Estimates, from a fitted model

# ML-estimated Debye temperature θ_D [K]
AlPMo = 514
BaYbGe (P6_3mc) = 174
CsGeTe3 = 119
Ni4PtGe2 = 324
La6Y3Co3H2O19 = 408
GdFeGe3 = 304
In3Cs7 = 69.7
CePt3 = 225